At the ML-r²SCAN with HSE06 band edges level, the Lu self-interstitial (Lu(i)) in LuScO3 (Pnma) (remark: further charges may be stable) shows a (1+/0) CTL above the VBM of 5.25 eV.
According to ML-r²SCAN+D3, amorphous As34Sb19Ge13Te16Si18 (remark: a learned potential made the glass) has a formation energy E_f of 0.05 eV atom⁻¹.
At the ML-r²SCAN with HSE06 band edges level, Ni2In3 on GaAs(110) (remark: this method failed a lab check) shows an n-type barrier height of 0.72 eV.
According to ML-r2SCAN, the Rh6AlHf2(110) surface (Immm) has a surface energy σ of 2.26 J m-2.